Machine-learning estimates, not calculations

Crystal & Space group & Case & Functional & Result \\
\hline
4H-SiC & - & C_Si-In_Si complex & surrogate HSE06 & binding energy when E_F lies at mid-gap 0.2 eV \\
β-Ga2O3 & C2/m & single Lu atom replacing Ga and K at a site normally held by Ga on neighbouring sites & ML-HSE06 & binding energy (positive if they attract) (Fermi level at the host's own trapped hole's level) 0.03 eV \\
elemental silicon-I & - & single vacancy paired with vanadium in an interstitial position & ML-estimated HSE06 hybrid DFT & association energy for v_Si^{-1} + vanadium_i^{0} ⇌ (v_Si–vanadium_i)^{-1} (energy released on pairing) 3.01 eV \\
o-HfO2 & Pca21 & complex of C occupying one O site and K at an interstitial site at nearest-neighbour separation & ML-predicted HSE06 & binding energy of the -1 complex 0.75 eV \\
diamond & - & one O atom in an interstitial position in the first coordination shell of the Na_i defect & estimated HSE06 & binding energy (positive if they attract) (between neutral defects) 0.97 eV \\
baddeleyite (ZrO2) & - & La_Zr-Mn_i complex & ML-HSE06 & Fermi-level-dependent binding energy at the host's own trapped hole's level 0.23 eV \\
HfZrO4 & Pc & single La atom replacing Zr and substitutional B on the Zr site on neighbouring sites, an ordered alloy & ML-estimated HSE06 & energy lowering upon pairing, B_Zr(-3) + La_Zr(-1) → B_Zr–La_Zr(-4) 0.07 eV \\
2H-AlN & - & I on N's site next to interstitial Al & estimated HSE06 & pair binding energy at total charge +5 -2.23 eV \\
bixbyite In2O3 & Ia-3 & single Te atom replacing O and Al substituting for In on neighbouring sites & surrogate HSE06 & binding energy of the neutral pair 0.62 eV \\
bulk 2H-WS2 & - & complex of Fe on the W site and Sn in place of one W atom & ML-predicted HSE06 & binding energy of the complex formed via Fe_W(0) + Sn_W(-2) → Fe_W–Sn_W(-2) -0.07 eV \\
β-Si3N4 & - & Ga_Si-Zr_Si pair & ML-predicted HSE06 & binding energy of the -2 complex -0.6 eV \\
rutile SnO2 & - & carbon replacing an oxygen atom next to a hydrogen interstitial & ML-HSE06 & binding energy of the complex formed via C_O(+2) + H_i(+1) → C_O–H_i(+3) -0.14 eV \\